Values estimated by a neural network for real and hypothetical materials (not simulated directly)

With ML-r²SCAN+rVV10, we obtain for melt-quenched amorphous LaAlHfTiOx (La:Al:Hf:Ti = 40:38:18:4) (remark: a learned potential made the glass) a formation energy of -3.57 eV/atom.
With ML-r²SCAN+rVV10, we obtain for melt-quenched amorphous Ge–Sb–Se–S (31 at.% Ge, 17 at.% Sb, 36 at.% Se and 16 at.% S) (remark: a learned potential made the glass) a formation energy of -0.13 eV/atom.
With ML-r²SCAN+rVV10, we obtain for melt-quenched amorphous SnZrLaOx (Sn:Zr:La = 64:26:10) (remark: a learned potential made the glass) a formation energy of -2.44 eV/atom.
Calculations on melt-quenched amorphous HfMgPOx (Hf:Mg:P = 52:28:20) with ML-r²SCAN+rVV10 (remark: a learned potential made the glass) yield a formation energy of -3.32 eV/atom.
Calculations on melt-quenched amorphous HfAlScOx (Hf:Al:Sc = 57:23:20) with ML-r²SCAN+rVV10 (remark: a learned potential made the glass) yield a formation energy of -3.65 eV/atom.
Calculations on amorphous As37Ge16P5Se42 with ML-r²SCAN+rVV10 (remark: a learned potential made the glass) yield a formation energy of -0.04 eV/atom.
Calculations on melt-quenched amorphous Si-B-Hf-O-N (cation ratio Si:B:Hf = 67:26:7, N/(N+O) = 0.1) with ML-r²SCAN+rVV10 (remark: a learned potential made the glass) yield a formation energy of -2.69 eV/atom.
Calculations on melt-quenched amorphous SnInSiZrOx (Sn:In:Si:Zr = 44:32:19:5) with ML-r²SCAN+rVV10 (remark: a learned potential made the glass) yield a formation energy of -2.08 eV/atom.
Calculations on melt-quenched amorphous ZnZrOx (Zn:Zr = 85:15) with ML-r²SCAN+rVV10 (remark: a learned potential made the glass) yield a formation energy of -1.96 eV/atom.
Calculations on amorphous W88Sb12 oxide with ML-r²SCAN+rVV10 (remark: a learned potential made the glass) yield a formation energy of -2.14 eV/atom.
With ML-r²SCAN+rVV10, we obtain for amorphous Si37Ti36Mo27 oxide (remark: a learned potential made the glass) a formation energy of -2.84 eV/atom.
Calculations on amorphous Zn40In28Ge17Hf15 oxide with ML-r²SCAN+rVV10 (remark: a learned potential made the glass) yield a formation energy of -2.05 eV/atom.